Machine-learning estimates, not calculations

[ML-estimated HSE06] HfO2 [Pca21], one Li atom in place of a host Hf atom immediately neighbouring the Sc-on-Hf substitution (remark: shallow levels aren't counted): transition level above valence band (0/-1) = 1.13 eV
[ML-HSE06] alpha-Al2O3, Hf on Al's site next to In on Al's site (remark: shallow levels aren't counted): position of the +1/-1 level above the VBM = 6.41 eV
[estimated HSE06] α-quartz SiO2, N_i interstitial beside a vacancy on the O site (remark: shallow levels aren't counted): ε(+2/+1) − E_V = 0.45 eV
[surrogate HSE06] 3C-SiC, S occupying one C site next to substitutional As on the Si site (remark: shallow levels aren't counted): +3/+1 thermodynamic level (from VBM) = 1.5 eV